Learned estimates of DFT results for known or invented materials (not simulated directly):

crystal & space group & functional & plasma frequency [eV] \\
\hline
V$_{2}$GaS$_{4}$ & Imm2 & ML-DFT-r2SCAN & 0.83 \\
Ag$_{2}$Mg$_{17}$Ba$_{5}$ & Fmm2 & ML-DFT-r2SCAN & 2.69 \\
CsAu3In6 & R-3m & ML-DFT-r2SCAN & 4.32 \\
Os$_{4}$TiSc$_{3}$ZrMg & Cmcm & ML-DFT-r2SCAN & 3.35 \\